I4/mcm V5Si3(110) on P63/mmc BN(0001), fit 2 by ML-r2SCAN+rVV10 (remark: this method failed a lab check) => ideal work of separation (W_sep) 0.53 J/m2
Hf2 La2 O7 (C2/m) by ML-DFT (r2SCAN) => static ε_r 11.3
Cr1 Ga1 O4 Pt1 (P2_1) by ML-DFT (r2SCAN) => m_h* 1.94 m_0
Er1 Ga1 Zn1 (P6_3mc) by ML-DFT (r2SCAN) => K_0 85 GPa
amorphous Al44Si32Y24 oxynitride with 15% N by ML-DFT (r2SCAN) (remark: a learned potential made the glass) => formation energy per atom (ΔE_f) -2.92 eV/atom
bilayer Ta2MoS6 by ML-r2SCAN+rVV10 (remark: this method failed a lab check) => work of adhesion (W_ad) 0.368 J/m2
Mn1 Rh1 Zn6 (P4/mmm) by ML-DFT (r2SCAN) => shear modulus 50 GPa
CaTa2O6 (P-43m) by ML-r2SCAN+U (remark: without LO-TO splitting) => ω_max(Γ) 895 cm^-1
Er1 Rb1 S2 (R-3m), substitutional Zr on the Er site by ML-r2SCAN with HSE06 band edges (remark: further charges may be stable; 4f levels left out) => (−/0) defect level above the top of the valence band 3.25 eV
Au1 F6 In1 Pt1 (Fmmm) by ML-DFT (r2SCAN) => estimated bandgap 0.48 eV
In3 La3 Zn1 (Imm2) by ML-DFT (r2SCAN) => K_0 50.7 GPa
non-crystalline Si0.84Al0.1Sc0.06ON0.613 by ML-DFT (r2SCAN) (remark: a learned potential made the glass) => formation energy per atom (ΔE_f) -2.17 eV/atom
Ga2 S5 Zn2 (C2) by ML-hybrid DFT (HSE06) => estimated bandgap 3.30 eV
Hf1 N5 Y4 (C2/m), (010) surface by an ML model of the study of adsorption in HSE06+D4 (starting from r2SCAN's structures) => N adsorption energy (HSE06+D4) 0.04 eV
C10H16CoO10 (P-1) by ML-r2SCAN+U => CBM effective mass 9.3 m_0
junction between AlGaP (Al content 56.25%) and AlGaAs (Al content 75%) grown on GaAs(110) by ML-HSE06 with spin–orbit coupling (remark: this method failed a lab check) => valence band lineup (Al0.5625Ga0.4375P measured from Al0.75Ga0.25As) -0.24 eV